Estimates, from a fitted model

For each compound: ML-estimated formation enthalpy [eV/atom]; ML-estimated room-temperature thermal conductivity [W m⁻¹ K⁻¹]; ML-estimated volume per atom [Å^3]; ML-estimated Young's modulus [gigapascals]
CaPdO3 is -1.70, 6.3, 11.24, 197
Cmmm Mg11Ti is -0.01, 32.5, 22.7, 59
SrMgC2O6 is -2.43, 3.14, 11.31, 102
Sr0.9Ca0.1SnO3 is -2.61, 3.45, 13.04, 216
SBr4 is -0.13, 0.98, 32.7, 12.5
Cmcm Li2Al is -0.13, 38.0, 17.15, 49.0
Pnma InO0.84Se0.16I is -1.18, 1.54, 27.5, 34.4
Sr3EuZr2Cr4O14 is -3.10, 2.59, 11.85, 234
Pm-3m VOs is -0.25, 29.5, 13.71, 311
TbYO3 is -3.89, 3.12, 14.36, 189
AlSe is -0.98, 14.3, 24.3, 45.1
Os2CuGa is -0.01, 30.3, 13.50, 239
Zn2.3Mg0.7P2 is -0.48, 2.78, 18.19, 97
CaTaBr2 is -1.46, 2.21, 26.8, 44.1
monoclinic Sm2MoO6 is -3.11, 2.52, 13.41, 135
Ir4Sc5 is -0.89, 34.1, 17.66, 147